Zn3Te2O (#225)
functional: ML-r2SCAN+rVV10
E(VB) − E(VB−1): 0.005 eV